Estimates from a network trained on simulations (not simulated directly):

When Ti2TaIn5 (space group I4/mmm, #139) is calculated with ML-DFT (r2SCAN), the predicted band gap is 0.00 eV. We ran ML-DFT (r2SCAN) on TaMgW amorphous alloy (atomic ratio Ta:Mg:W = 50:35:15) (remark: a learned potential made the glass; the modulus is about 15% above a fully relaxed glass's) and found that its Young's modulus is 97 GPa. We ran ML-r2SCAN+rVV10 on LiAgTeI4 (space group I4/m, #87) and found that its shear modulus is 7.9 GPa. When Sn5Ta3O12F (space group P63/m) is calculated with ML-DFT (r2SCAN), the energy of formation is -2.25 eV per atom.